Machine-learning estimates, not calculations

Calculations on the Li_{Si}–Br_{N} center in beta-Si3N4 with ML-predicted HSE06 yield a binding energy (positive if they attract) (Br_N(0) + Li_Si(-3) → Br_N–Li_Si(-3)) of 1.63 eV.